monoclinic thallium gallium chromium oxide TlGaCr2O8 [P21/c, no. 14] by ML-r2SCAN+U -> bulk modulus 31.7 GPa
hexagonal Li3P(0001) covered by orthorhombic SrCO3(001) by ML-r2SCAN+rVV10 (remark: this method failed a lab check) -> work of separation 0.92 J/m²
ScNiSi on ZnSe(110) by ML-r2SCAN meta-GGA -> interface energy 0.00 J/m²
monoclinic As2S3 [C2/m, no. 12], S_As center by ML-r2SCAN+rVV10 with HSE06 band edges (remark: further charges may be stable) -> transition level above valence band (+1/0) 0.50 eV
Ho on a GaSb(100) substrate by ML-r2SCAN meta-GGA -> interface energy -2.62 J/m²
rhombohedral VO2F [R-3m, no. 166] by ML-r2SCAN meta-GGA -> electronic permittivity by r2SCAN 4.83
orthorhombic RbSiAgS2 [P21212, no. 18] by ML-r2SCAN meta-GGA -> shear modulus 9.4 GPa
triclinic HfZr7H2F14 [P-1, no. 2] by ML-r2SCAN meta-GGA -> electron effective mass 5.5 m_e
triclinic Cs2Ni(NO3)4 (01-1) [P-1, no. 2], from the bulk band edges by ML-r2SCAN+U -> ionization potential 6.36 eV
Li4O [I41/amd], (201) surface by ML-r2SCAN+rVV10 -> work function 2.71 eV
orthorhombic potassium yttrium mercury telluride KYHgTe3 [Cmcm, no. 63] by ML-r2SCAN+rVV10 -> shear modulus 13.3 GPa
monoclinic Sc-Hf-Ti-Ir compound Sc2HfTiIr4 [Pm, no. 6], Hf diffusion via vacancies, path: the easiest by ML-r2SCAN on a learned potential's paths -> migration barrier 2.37 eV
P-4m2 AlInAs2(100) [zincblende (110)] on Pnma Ca2Sn(100) by ML-r2SCAN+rVV10 with HSE06 band edges -> valence offset (film less substrate) -0.93 eV
hexagonal Hf17Bi7B14C2 [P-6m2, no. 187] by ML-r2SCAN meta-GGA -> resistivity at 300 K 25.9 μΩ cm
hexagonal indium scandium nitride InSc2N3 [P63mc, no. 186], temperature: 300 by ML-r2SCAN meta-GGA -> mean lattice thermal conductivity with one isotope of each element at 300 K by the Boltzmann equation in r2SCAN 28.5 W/(m K)
LaAl0.25Sc0.75O3–BiGaO3 heterointerface, strained to SrZr0.75Sn0.25O3 (001) by an ML model of a dielectric-dependent hybrid with spin–orbit coupling (remark: this method failed a lab check) -> electron barrier from the first layer into the second -2.30 eV
tetragonal sodium ruthenium oxide Na2RuO6 [P42/mnm, no. 136] by ML-r2SCAN meta-GGA -> shear modulus 22.2 GPa
Ba4PbMo4O11 [P-1] by ML-r2SCAN meta-GGA -> electron effective mass 2.27 m_e
glassy Ga0.39As0.09Te0.52 by ML-r2SCAN with HSE06's shift (remark: a learned potential made the glass; this method failed a lab check) -> predicted Tauc gap 0.93 eV
tetragonal beryllium zirconium nitride Be4ZrN4 (211) [I422, no. 97] by ML-r2SCAN meta-GGA -> surface energy 1.57 J/m2
triclinic magnesium manganese nickel oxide Mg4Mn3Ni2O10 [P-1, no. 2] by ML-r2SCAN+U (remark: without LO-TO splitting) -> highest zone-center phonon 608 cm-1
La0.5Y0.5Al0.25In0.75O3–BaSnO3 heterointerface, strained to KTaO3 (001) by an ML model of a dielectric-dependent hybrid with spin–orbit coupling (remark: this method failed a lab check) -> hole barrier from the first layer into the second 0.72 eV
TaNbCr3FeCo2Ir12 [P4mm] by ML-r2SCAN meta-GGA -> bulk modulus 279 GPa
NaTa0.25Sb0.75O3–KTaO3 heterointerface, strained to LaGaO3 (001) by an ML model of a dielectric-dependent hybrid with spin–orbit coupling (remark: this method failed a lab check) -> hole barrier from the first layer into the second -0.47 eV
melt-quenched amorphous Ca0.68Mg0.17Zr0.15 by ML-r2SCAN meta-GGA (remark: a learned potential made the glass) -> formation energy 0.12 eV/atom
orthorhombic KScP2O7 [Cmm2, no. 35] by ML-HSE06 hybrid DFT -> predicted band gap 6.85 eV
glassy Ba0.34In0.03Se0.63 by ML-r2SCAN meta-GGA (remark: a learned potential made the glass) -> static dielectric constant 16.0
Ru2Si on ZnO(000-1) by ML-r2SCAN with HSE06 band edges (remark: this method failed a lab check) -> electron barrier -0.12 eV
monoclinic sodium neptunium sulfide Na2NpS3 (11-2) [C2/m, no. 12] by ML-r2SCAN+rVV10 -> surface energy 0.57 J/m2
tetragonal cobalt tin antimonide CoSnSb (102) [I4/mmm, no. 139] by ML-r2SCAN meta-GGA -> work function 4.47 eV
monoclinic Pt3Si(10-1) deposited on monoclinic Al2O3(100) by ML-r2SCAN+rVV10 with HSE06 band edges (remark: this method failed a lab check) -> electron barrier 3.18 eV
amorphous SiO2/HfO2 with an oxide layer of Gd, at 10.9×10¹⁴ cations/cm² by ML-r2SCAN meta-GGA (remark: a learned potential made the glass; this method failed a lab check; the HfO2 is largely crystalline) -> threshold shift -0.446 V